Estimates, from a fitted model

ML-estimated atomic volume [Å³]:
K$_{2}$Ca$_{2}$Ga$_{2}$AsH$_{9}$: 14.9
Hg$_{13}$H$_{4}$NF$_{5}$ (P-1, #2): 18.2
Li3TbSi3H2O10: 10.8
S$_{2}$H$_{9}$C$_{6}$I$_{2}$N$_{2}$: 14.0
Ba2FeSnW2F18: 15.3
Sb$_{2}$Te$_{2.7}$Se$_{0.3}$: 32
TbInSb$_{2}$: 27
Y$_{1.94}$Zn$_{0.06}$Ru$_{2}$O$_{7}$: 11.8
Sr$_{2}$AlRh$_{2}$ (C2/c, #15): 23
Cs$_{3}$PbCl$_{5}$: 38
K$_{4}$Zn$_{3}$H$_{10}$: 15.7
IrSbS$_{4}$: 20
Hf2Co: 18.0
NaFe$_{2}$Mo$_{3}$As$_{12}$: 17.2
Zn$_{0.1}$Sr$_{0.9}$PbO$_{3}$: 14.4
LaH$_{18}$Br$_{3}$O$_{9}$: 11.4